Surrogate-model predictions

Calculations on LiPb(11-20) [R-3m] grown on ZrTe(10-10) [P-6m2] with surrogate r2SCAN+rVV10 yield a work of separation of 0.54 J/m2.
With surrogate r2SCAN+rVV10, we obtain for the Bi(0001)/CrB-type TaB(111) interface (remark: this method has passed no lab check, and failed one on pairs that react) a work of separation of 1.19 J/m2.
With surrogate r2SCAN+rVV10, we obtain for Pd3S(001) [Cmcm] grown on Co(111) [Fm-3m] a work of separation of 2.88 J/m2.
With surrogate r2SCAN+rVV10, we obtain for Gd2BiO2(101) [I4/mmm] grown on ZrRu(111) [Pm-3m] a work of separation of 2.65 J/m2.
Calculations on HoHg(110) [Pm-3m] grown on YNiSb(110) [F-43m] with surrogate r2SCAN+rVV10 (remark: this method failed a lab check: work of separation) yield a work of separation of 2.14 J/m2.
Calculations on ScPt(111) [Pm-3m] grown on TaSi2(0001) [P6422] with surrogate r2SCAN+rVV10 yield a work of separation of 3.6 J/m2.
Calculations on LaSe(100) [Fm-3m] grown on Mo2N(001) [I41/amd] with surrogate r2SCAN+rVV10 yield a work of separation of 1.85 J/m2.
Calculations on TaTe4(100) [P4/mcc] grown on VB(010) [Cmcm] with surrogate r2SCAN+rVV10 yield a work of separation of 2.29 J/m2.
Calculations on 4H SiC(0001)A grown on Zr2N2S(0001) [P63/mmc] with surrogate r2SCAN+rVV10 yield a work of separation of 4.09 J/m2.
Calculations on FePt(101) [P4/mmm] grown on Cu2HgGeS4(001) [I-42m] with surrogate r2SCAN+rVV10 (remark: this method failed a lab check: work of separation) yield a work of separation of 1.72 J/m2.
With surrogate r2SCAN+rVV10, we obtain for MoP(10-11) [P-6m2] grown on YbSi2(11-20) [P6/mmm] a work of separation of 2.73 J/m2.
With surrogate r2SCAN+rVV10, we obtain for TiSi2(010) [Fddd] grown on Fe3Al2Si3(001) [P-1] (remark: this method failed a lab check: work of separation) a work of separation of 3.28 J/m2.
With surrogate r2SCAN+rVV10, we obtain for YSe(100) [Fm-3m] grown on Ag(100) [Fm-3m] a work of separation of 1.26 J/m2.
With surrogate r2SCAN+rVV10, we obtain for Cu2CdGeTe4(110) [I-42m] grown on SnF3(110) [Fm-3m] a work of separation of 0.3 J/m2.
With surrogate r2SCAN+rVV10, we obtain for the Pd(001)/anti-rutile-type Ti2N(101) interface (remark: this method has passed no lab check, and failed one on pairs that react) a work of separation of 4.05 J/m2.
Calculations on P63/mcm Hf5Si3(0001) on Pnma SrRuO3(010) with surrogate r2SCAN+rVV10 yield a work of separation of 5.02 J/m2.
Calculations on YB6(110) [Pm-3m] grown on Tm(10-10) [P63/mmc] with surrogate r2SCAN+rVV10 yield a work of separation of 3.61 J/m2.
With surrogate r2SCAN+rVV10, we obtain for HfSiO4(100) [I41/amd] grown on NaLuS2(0001) [R-3m] a work of separation of 0.41 J/m2.
With surrogate r2SCAN+rVV10, we obtain for Ta(110) on Sc2Si2O7(110) (thortveitite structure) (remark: this method failed a lab check: a work of adhesion's change between two substrates) a work of separation of 1.58 J/m2.
Calculations on the Tl(0001)/orthorhombic perovskite-type LaGaO3(010) interface with surrogate r2SCAN+rVV10 (remark: this method failed a lab check: a work of adhesion's change between two substrates) yield a work of separation of 1.33 J/m2.
With surrogate r2SCAN+rVV10, we obtain for PdCu3(110) [Pm-3m] grown on TiGe2(010) [Fddd] a work of separation of 2.96 J/m2.
Calculations on BiTi8O7(010) [Cmmm] grown on FeB(110) [Pnma] with surrogate r2SCAN+rVV10 yield a work of separation of 2.4 J/m2.
With surrogate r2SCAN+rVV10, we obtain for YGa2(10-11) [P6/mmm] grown on VNi3(101) [I4/mmm] a work of separation of 3.78 J/m2.
Calculations on I-42d CuGaS2(101) on Fm-3m NaCl(110) with surrogate r2SCAN+rVV10 yield a work of separation of 0.42 J/m2.